Learned estimates of DFT results.

| crystal | symmetry | functional | remark | amorphous limit of the lattice thermal conductivity [W/m·K] |
|---|---|---|---|---|
| CaAgO | P4/nmm | ML-r²SCAN | probably metallic, and in good metals electrons carry most of the heat | 0.85 |
| Sc2AlSn3 | Amm2 | ML-r²SCAN | probably metallic, and in good metals electrons carry most of the heat | 0.709 |
| Ba5Rh6Zn | Immm, #71 | ML-r²SCAN | probably metallic, and in good metals electrons carry most of the heat | 0.404 |
| ordered FeGa1.5Al2.5 | Cm, #8 | ML-r²SCAN | probably metallic, and in good metals electrons carry most of the heat | 1.18 |
| C4H6SrN6O8P2 | P21/c, #14 | ML-r2SCAN+rVV10 | - | 1.16 |
| ScInSi4Ag2Te7Se5 | C2/m | ML-r2SCAN+rVV10 | - | 0.359 |
| Dy(OH)2Br | P21/m, #11 | ML-r2SCAN+rVV10 | - | 0.814 |
| LaLu3S6 | P21/m, #11 | ML-r²SCAN | - | 0.661 |
| Sb8AgIn2 | Immm, #71 | ML-r²SCAN | probably metallic, and in good metals electrons carry most of the heat | 0.365 |
| Sr3Tb2O5Cl2 | I4/mmm, #139 | ML-r²SCAN | - | 0.759 |
| ZnSn2SiO5 | P21/c, #14 | ML-r2SCAN+U | - | 0.688 |
| AlSnO2F | P4mm, #99 | ML-r²SCAN | - | 1.17 |
| HfV2Ga4 | I4/mmm, #139 | ML-r²SCAN | probably metallic, and in good metals electrons carry most of the heat | 1.07 |
| PtAuGe | F-43m, #216 | ML-r²SCAN | probably metallic, and in good metals electrons carry most of the heat | 0.429 |
| Ba3CuSi2Ge2Au | C2/m, #12 | ML-r²SCAN | probably metallic, and in good metals electrons carry most of the heat | 0.501 |
| NOBrF4 | I4cm, #108 | ML-r2SCAN+rVV10 | - | 0.620 |
| Sr4Ti2Al2Se6O5 | P1, #1 | ML-r²SCAN | - | 0.692 |
| Ca5Ga2 | C2/c | ML-r²SCAN | probably metallic, and in good metals electrons carry most of the heat | 0.511 |
| LiMg4P3O12 | I-42d, #122 | ML-r²SCAN | - | 2.06 |
| PaPt4B4 | P42/nmc, #137 | ML-r²SCAN | probably metallic, and in good metals electrons carry most of the heat | 0.91 |
| NiRhTeO6 | P42nm | ML-r2SCAN+U | - | 1.69 |
| RbUO3 | Pnma, #62 | ML-r2SCAN+U | - | 0.89 |
| ordered CaIn0.5Al0.5 | P4/mmm, #123 | ML-r²SCAN | probably metallic, and in good metals electrons carry most of the heat | 0.636 |
| MnPbF6 | R-3, #148 | ML-r2SCAN+U | - | 0.521 |
| Ca7Si3Ni4Sb4 | Immm | ML-r²SCAN | probably metallic, and in good metals electrons carry most of the heat | 0.728 |
| Sr12Cu2GeAu9 | Pmm2 | ML-r²SCAN | probably metallic, and in good metals electrons carry most of the heat | 0.356 |
| C20H10O18Sb2 | P-1, #2 | ML-r2SCAN+rVV10 | - | 0.88 |
| Li2Sr2Ge5O13 | P3, #143 | ML-r²SCAN | - | 1.06 |
| Zr3CoAl3Si2 | P2/c, #13 | ML-r²SCAN | probably metallic, and in good metals electrons carry most of the heat | 1.29 |
| BiHg4O2Cl5 | P21, #4 | ML-r2SCAN+rVV10 | - | 0.329 |
| La2Mn6Co5Ge | C2/m, #12 | ML-r²SCAN | probably metallic, and in good metals electrons carry most of the heat | 0.84 |
| Sc2HgSe2S2 | P-3 | ML-r2SCAN+rVV10 | - | 0.545 |